Machine-learning estimates, not calculations

β-Ga2O3, Te atom occupying an O site beside a La_Ga substitution by surrogate HSE06 -> charge-neutral pair binding energy 0.09 eV
wurtzite BeO, B on Be's site next to interstitial Co by estimated HSE06 -> pair binding energy (B_Be(-3) + Co_i(-1) → B_Be–Co_i(-4)) 2.26 eV
cassiterite (SnO2), nitrogen replacing an oxygen atom paired with interstitial carbon by ML-predicted HSE06 -> energy lowering upon pairing, N_O(0) + C_i(+3) → N_O–C_i(+3) 2.92 eV
cubic GaAs, titanium on the gallium site beside silicon on the arsenic site by estimated HSE06 -> complex binding energy with E_F at the conduction band's bottom 0.02 eV
ZrSiO4 in I41/amd, complex of C at an O site and a Cu atom at an interstitial site by ML-predicted HSE06 -> binding energy in the neutral charge state 4.04 eV
cubic AlAs, complex of the K interstitial and an interstitial Li atom at nearest-neighbour separation by surrogate HSE06 -> binding energy (positive if they attract) (Fermi level at mid-gap) -0.25 eV
wurtzite GaN, La on Ga's site next to interstitial F by ML-predicted HSE06 -> reaction energy gain for La_Ga(+1) + F_i(+1) → La_Ga–F_i(+2) 0.5 eV
4H-SiC, first-neighbour pair formed by O on the C sublattice and one F atom in place of a host C atom by ML-estimated HSE06 -> binding energy (positive if they attract) (between neutral defects) 1.57 eV